Neural-network predictions for materials that may not exist:

Q: What does ML-r²SCAN+rVV10 give for the Ir(111)/PbF<sub>2</sub>(110) interface (remark: this method failed a lab check)?
A: The work of separation is 0.69 J/m².